rock-salt KF (100)/hexagonal BN (0001) interface, lattice match 2
functional: ML-r2SCAN+rVV10 with HSE06 band edges
ΔEv (KF relative to BN): -1.1 eV

trigonal MgBr2 (0001)/ilmenite-type CaSnO3 (01-12) interface
functional: ML-r2SCAN+rVV10 with HSE06 band edges
ΔEv (MgBr2 relative to CaSnO3): -1.0 eV